Estimates, from a fitted model

# ML-estimated band gap [electronvolts]; ML-estimated average atomic volume [Å³]; ML-estimated point of fusion [K]; ML-estimated formation enthalpy per atom [eV/atom]; ML-estimated highest phonon frequency [cm⁻¹]
Ag₂As₄O₁₁ | 2.82 11.5 1096 -1.19 800
sodium lanthanum aluminum selenide (NaLa₃AlSe₇) | 2.39 26 1474 -1.90 350
scandium indium terbium sulfide (Sc₀.₉₄In₀.₀₆TbS₃) | 1.94 21 1703 -2.24 360
La2GdO4Br | 4.96 18.3 2143 -3.61 550
Cs₂TeBr₄Cl₂ | 2.32 35 920 -1.30 250
Rb₃Pr₃Zn₁₁Te₁₅Se₂ | 1.57 31 1287 -0.95 230
sodium silver chloride (Na₀.₉₇Ag₀.₀₃Cl) | 7.21 23 969 -2.07 170
CuGaAs₂O₆ | 2.74 12.6 1077 -1.48 860
CuCl1.92H0.08 | 2.37 21 562 -0.72 770
manganese tungsten oxide (Mn₃W₅O₁₃) | 1.64 11.5 1711 -2.05 780
barium holmium copper sulfide (Ba₀.₀₄Ho₀.₉₆CuS₂) | 2.35 20 1573 -1.59 330
FeTeAs2 | 0.38 20 1071 -0.21 300
Ca₁.₅Sr₀.₅SiO₄ | 6.80 13.1 2154 -3.42 990
praseodymium scandium telluride (PrScTe₃) | 0.49 30 1656 -1.55 210
Tl₂Ag₂GeS₄ | 2.09 24 850 -0.35 390
GaFO | 6.11 10.8 1690 -2.61 760
tetragonal potassium silver sulfide (KAgS) (P4/nmm) | 1.89 24 1093 -0.78 230
rubidium cadmium gallium telluride (RbCd₄Ga₅Te₁₂) | 1.60 32 1008 -0.52 230
lithium cobalt oxide (Li₃CoO₃) | 1.94 9.3 1318 -1.84 710
Tl₈Sb₂₁As₁₉Ba₀.₀₈Pb₃.₉₂S₆₈ | 1.65 25 756 -0.30 380
cesium lanthanum selenide (CsLaSe₂) | 3.20 36 1608 -2.03 160
Rb₀.₈Eu₂Li₀.₂H₃O | 1.46 17.3 1014 -1.26 1100
NaAsSe3 | 1.82 27 634 -0.46 290
zinc calcium oxide (Zn₀.₆Ca₀.₄O) | 4.05 12.8 1896 -2.38 610
Na₃Ga₃Ge₇Se₂₀ | 2.44 26 888 -0.61 330
Gd₁.₉₉Ho₀.₀₁ScNbO₇ | 4.00 12.9 2236 -3.61 850
TlSbP₂S₆ | 2.30 24 782 -0.38 570
lutetium erbium vanadium oxide (Lu₀.₇₇Er₀.₂₃VO₄) | 3.67 13.0 1992 -3.14 910
Pt4SeO3 | 0.75 14.1 1472 -0.37 600
KI₀.₉₅N₀.₀₅ | 4.96 43 868 -1.57 170
NaHgSbSe₃ | 1.69 27 747 -0.50 240
LiIn(ClO₃)₄ | 6.25 14.6 489 -0.46 1100